# Approximate values from a learned model for known or invented materials (not calculations)

With ML-r2SCAN meta-GGA, we obtain for Sr2Zn4Ga3Sn in P-4m2 a root-mean-square Fermi velocity of 8.4 ×10⁵ m/s.
Calculations on La₃IrGa₃Sn₂ in P6̄2m, #189 with ML-r2SCAN meta-GGA yield a root-mean-square Fermi velocity of 4.51 ×10⁵ m/s.
With ML-r2SCAN meta-GGA, we obtain for CrFe3Pd18Au2 in Amm2 a root-mean-square Fermi velocity of 3.55 ×10⁵ m/s.
With ML-r2SCAN meta-GGA, we obtain for MnAg6Zn2 in C2/m a root-mean-square Fermi velocity of 9.0 ×10⁵ m/s.